Estimates, from a fitted model

# ML-estimated E_g [electron-volts]; ML-estimated Debye temperature Θ_D [K]; ML-estimated energy of formation [eV/atom]; ML-estimated thermal conductivity [W/(cm K)]; ML-estimated shear modulus [GPa]
Ca$_{3}$In$_{2}$As$_{4}$, 0.94 263 -0.92 0.0185 29.6
Gd$_{2}$CaO$_{4}$, 5.30 389 -3.62 0.0195 61
Cs$_{2}$ZnSe$_{2}$ (Pbam), 3.48 139 -1.26 0.0070 8.2
KH(SO$_{4}$)$_{2}$, 7.30 277 -1.48 0.0131 10.0
KIn(MnSe3)2, 1.39 177 -0.74 0.0115 12.8
K$_{7}$Lu$_{3}$Pd$_{2}$O$_{10}$, 2.06 319 -2.22 0.0149 33.7
BaGeSAg2Se3, 1.67 177 -0.84 0.00447 15.5
Cd0.97Cu0.03O, 2.42 338 -1.30 0.062 46.7
FeRh$_{2}$O$_{4}$, 1.70 388 -1.14 0.076 51
Cs$_{1.5}$Rb$_{0.5}$MnTe$_{2}$, 2.51 118 -1.05 0.0062 7.0
Gd4Ti(SeS)4 (C2/m), 0.44 252 -1.99 0.0090 32.5
Li0.98Pb0.02BiS2, 0.56 229 -0.77 0.0090 21.0
AsSeCl, 2.19 166 -0.42 0.0142 10.1
EuAg$_{1.92}$Cs$_{0.08}$SiSe$_{4}$, 1.98 172 -0.91 0.0055 15.8
BaAl$_{2}$GeS$_{6}$, 3.53 292 -1.37 0.0101 21.5
Mo0.8S0.2O3, 2.98 329 -1.80 0.0326 24.0
Mo2F3, 2.05 274 -1.84 0.0442 24.4
Er$_{0.97}$Dy$_{0.03}$Lu$_{3}$S$_{6}$, 2.44 264 -2.29 0.0190 35.6
K2PtI4, 1.40 114 -1.06 0.0072 5.9
Ag$_{0.08}$Li$_{1.92}$O (R$\bar{3}$m), 4.61 755 -1.94 0.061 56
Nb$_{0.731}$Ta$_{0.129}$CoSb, 0.47 356 -0.36 0.050 73
Sr$_{0.03}$Ca$_{0.97}$SbFeP$_{2}$O$_{7}$, 2.43 401 -2.36 0.0197 34.7
Nb6AlBi9O30, 3.22 324 -2.14 0.0133 45.1
Fe0.15In0.85P, 1.03 292 -0.29 0.0449 32.8